Recall: the ML-estimated formation energy of Ni2Co is -0.15 eV/atom.
The ML-estimated atomic volume of TiO1.95N0.05 is 10.1 Å³ per atom (room temperature).
Right, the ML-estimated band gap of BeDyCsS3 (Cmcm, orthorhombic) is 3.4 eV.
Typical value at room temperature, ML-estimated refractive index of ZnH8Pt2N2F12: 1.64
OK so Gd12GeO20 has an ML-estimated melting temperature of 2550 K.
IIRC the ML-estimated band gap of Hg2ZnMg2Te5 (I-4m2, tetragonal) is around 1.3 electron-volts.
"PrLiSe2","ML-estimated band gap","2.22 eV"
Hint: La4N3O4 has an ML-estimated band-gap energy of 1.54 eV.